compound, theory, interface energy [J/m²]
Mg on Ga₂AsP(110), ML-r²SCAN, -0.14
RuB₂ on 3C-SiC(110), ML-r²SCAN, 2.48
Ti2AlN on CdTe(001), ML-r²SCAN, -0.46
TiZn₃ on GaAs(110), ML-r²SCAN, 0.65
AuZn on CdS(0001), ML-r²SCAN, 0.36
TiRh₃ on Cd₂SeTe(110), ML-r²SCAN, 0.82
Hf₂Au on Si(110), ML-r²SCAN, 0.41
TiB on 4H-SiC(0001), ML-r²SCAN, 1.71
Mg on GaN(0001), ML-r²SCAN, -0.52
Mo2N on β-Ga2O3(100), ML-r²SCAN, 1.04
Nb₃Au₂ on InP(110), ML-r²SCAN, 0.22
MoNi3 on O-terminated diamond(110), ML-r²SCAN, 0.85